formula, space group, case, method, remark, result
RbHfAsSe, "R3m, #160", at 300 K, ML-r²SCAN, -, kL (no isotope scattering) 3.3 W/(m K)
"Hg0.5625Zn0.4375Te/CdSe0.375Te0.625, (001) orientation, at the in-plane lattice constant of CdTe", -, -, ML-HSE06 + spin-orbit coupling, this method failed a lab check, CBO (CdSe0.375Te0.625 − Hg0.5625Zn0.4375Te) 0.23 eV
Ba2Rh3Ge, "R-3m, #166", (01-12)-oriented surface, ML-RPBE, -, nitrogen adsorption energy calculated with the RPBE functional -0.28 eV
Ba5TeS4, C2/m, -, ML-r2SCAN+rVV10, -, average electron effective mass 0.44 m_0